Estimates for ideal, clean interfaces

We ran ML-estimated r2SCAN+rVV10 on Rh₂P(100) covered by ZrB₂(112̄0) and found that its work of separation is 5.52 J/m².